Learned estimates of DFT results for possibly hypothetical materials

Calculations on Y<sub>6</sub>GeSe<sub>5</sub> (C2/m, No. 12) with ML-r2SCAN yield a modulus of rigidity of 46.3 GPa.

Calculations on pyrochlore Gd<sub>2</sub>Mo<sub>2</sub>O<sub>7</sub> with ML-r2SCAN yield a modulus of rigidity of 90 GPa.

With ML-PBEsol, we obtain for CsRb<sub>2</sub>K(TeO<sub>3</sub>)<sub>2</sub> (P321, No. 150) a modulus of rigidity of 9.6 GPa.

With ML-r2SCAN+D4, we obtain for CuIn2O3(OF) (Pm) a modulus of rigidity of 45.6 GPa.

With ML-r2SCAN, we obtain for Cd8ZnBe7O16 (I-4) a modulus of rigidity of 53 GPa.

With ML-r2SCAN+rVV10, we obtain for NaYbP<sub>2</sub>S<sub>6</sub> (P-1, No. 2) a modulus of rigidity of 14.7 GPa.

Calculations on LiMgBeBC<sub>2</sub> (Pmma, No. 51) with ML-r2SCAN yield a modulus of rigidity of 117 GPa.

Calculations on RhPd<sub>8</sub>Cu<sub>2</sub> (C2/m, No. 12) with ML-r2SCAN yield a modulus of rigidity of 58 GPa.

With ML-r2SCAN+rVV10, we obtain for Sr<sub>4</sub>As<sub>2</sub>O (P2<sub>1</sub>/m, No. 11) a modulus of rigidity of 22.1 GPa.

With ML-r2SCAN, we obtain for AgSc<sub>2</sub>Pt<sub>2</sub> (Immm, No. 71) a modulus of rigidity of 35.8 GPa.

Calculations on LaGdAl2Au14O2 (P4mm) with ML-LDA yield a modulus of rigidity of 28.4 GPa.

With ML-r2SCAN, we obtain for Cu<sub>3</sub>PaSe<sub>4</sub> (P-43m, No. 215) a modulus of rigidity of 16.1 GPa.